According to ML-DFT-r2SCAN, Hf/W/Zr-doped Ta2O5 glass (9 cation % Hf, 8 cation % W and 7 cation % Zr) (remark: a learned potential made the glass) has a static dielectric constant of 18.3.
At the ML-DFT-r2SCAN level, Sn-Si-Zn-O glass (cation ratio Sn:Si:Zn = 70:17:13) (remark: a learned potential made the glass) shows a static dielectric constant of 12.7.
At the ML-DFT-r2SCAN level, Al-Zr-B-O glass (cation ratio Al:Zr:B = 75:14:11) (remark: a learned potential made the glass) shows a static dielectric constant of 9.9.
According to ML-DFT-r2SCAN, Y-Al-Si-O glass (cation ratio Y:Al:Si = 44:31:25) (remark: a learned potential made the glass) has a static dielectric constant of 11.5.
At the ML-DFT-r2SCAN level, Hf-La-Ta-O glass (cation ratio Hf:La:Ta = 57:33:10) (remark: a learned potential made the glass) shows a static dielectric constant of 21.2.
According to ML-DFT-r2SCAN, amorphous Si66B22Zr12 oxynitride with 47% N (remark: a learned potential made the glass) has a static dielectric constant of 7.18.
At the ML-DFT-r2SCAN level, scandium-arsenic-selenium glass (50 at.% Sc, 8 at.% As and 42 at.% Se) (remark: a learned potential made the glass) shows a static dielectric constant of 18.1.
According to ML-DFT-r2SCAN, Si:H glass (8 at.% H, 2.272 g/cm3) (remark: a learned potential made the glass) has a static dielectric constant of 15.8.
According to ML-DFT-r2SCAN, amorphous Zn57Ge22La21 oxide (remark: a learned potential made the glass) has a static dielectric constant of 14.8.
At the ML-DFT-r2SCAN level, Ta-Y-Zn-O glass (cation ratio Ta:Y:Zn = 55:38:7) (remark: a learned potential made the glass) shows a static dielectric constant of 19.2.
According to ML-DFT-r2SCAN, Bi-Te-Nb-O glass (cation ratio Bi:Te:Nb = 68:24:8) (remark: a learned potential made the glass) has a static dielectric constant of 27.7.
At the ML-DFT-r2SCAN level, germanium-tellurium-selenium-sulfur glass (15 at.% Ge, 5 at.% Te, 66 at.% Se and 14 at.% S) (remark: a learned potential made the glass) shows a static dielectric constant of 8.1.
According to ML-DFT-r2SCAN, Ta-Zr-Ti-O glass (cation ratio Ta:Zr:Ti = 60:25:15) (remark: a learned potential made the glass) has a static dielectric constant of 20.9.
At the ML-DFT-r2SCAN level, Zr-Si-Ta-O glass (cation ratio Zr:Si:Ta = 63:24:13) (remark: a learned potential made the glass) shows a static dielectric constant of 16.5.
According to ML-DFT-r2SCAN, germanium-arsenic-antimony-tellurium glass (27 at.% Ge, 33 at.% As, 11 at.% Sb and 29 at.% Te) (remark: a learned potential made the glass) has a static dielectric constant of 26.5.
According to ML-DFT-r2SCAN, Ge-Si-Ti-Bi-O glass (cation ratio Ge:Si:Ti:Bi = 53:31:12:4) (remark: a learned potential made the glass) has a static dielectric constant of 5.92.
According to ML-DFT-r2SCAN, amorphous As27Ag73 (remark: a learned potential made the glass) has a static dielectric constant of 21.3.
According to ML-DFT-r2SCAN, lanthanum-calcium-antimony glass (24 at.% La, 13 at.% Ca and 63 at.% Sb) (remark: a learned potential made the glass) has a static dielectric constant of 24.6.
At the ML-DFT-r2SCAN level, (Zr0.67Hf0.17Ti0.16)O2 glass (remark: a learned potential made the glass) shows a static dielectric constant of 23.7.
According to ML-DFT-r2SCAN, amorphous Si88Te12 oxide (remark: a learned potential made the glass) has a static dielectric constant of 4.59.
At the ML-DFT-r2SCAN level, Ta-doped HfO2 glass (11 cation % Ta) (remark: a learned potential made the glass) shows a static dielectric constant of 19.4.
At the ML-DFT-r2SCAN level, Ta-Al-Nb-Si-O glass (cation ratio Ta:Al:Nb:Si = 44:28:18:10) (remark: a learned potential made the glass) shows a static dielectric constant of 13.0.
At the ML-DFT-r2SCAN level, tantalum-silicon-tellurium-selenium glass (19 at.% Ta, 19 at.% Si, 8 at.% Te and 54 at.% Se) (remark: a learned potential made the glass) shows a static dielectric constant of 10.5.
At the ML-DFT-r2SCAN level, amorphous Ge29Te52Se19 (remark: a learned potential made the glass) shows a static dielectric constant of 19.8.
At the ML-DFT-r2SCAN level, yttrium-tellurium-selenium glass (46 at.% Y, 25 at.% Te and 29 at.% Se) (remark: a learned potential made the glass) shows a static dielectric constant of 18.7.
At the ML-DFT-r2SCAN level, amorphous Si91Nb9 oxynitride with 79% N (remark: a learned potential made the glass) shows a static dielectric constant of 9.0.
According to ML-DFT-r2SCAN, Si35.2In4.3O27.8N32.7 glass (remark: a learned potential made the glass) has a static dielectric constant of 7.7.
At the ML-DFT-r2SCAN level, germanium-silicon-sulfur glass (44 at.% Ge, 11 at.% Si and 45 at.% S) (remark: a learned potential made the glass) shows a static dielectric constant of 15.2.
At the ML-DFT-r2SCAN level, amorphous Ge46Sn25Ti22Sb7 oxide (remark: a learned potential made the glass) shows a static dielectric constant of 11.2.
At the ML-DFT-r2SCAN level, Ti-La-O glass (cation ratio Ti:La = 51:49) (remark: a learned potential made the glass) shows a static dielectric constant of 24.9.
According to ML-DFT-r2SCAN, amorphous Sb17Ge41S42 (remark: a learned potential made the glass) has a static dielectric constant of 21.0.
At the ML-DFT-r2SCAN level, amorphous Ge55As25Se20 (remark: a learned potential made the glass) shows a static dielectric constant of 21.5.